Estimated by a model fitted to DFT

formula; case; method; remark; +2/+1 charge-state transition energy above the VBM [eV]
monoclinic HfO2; substitutional P on the O sublattice paired with an Y_Hf substitution; ML-predicted HSE06; shallow levels aren't counted; 2.63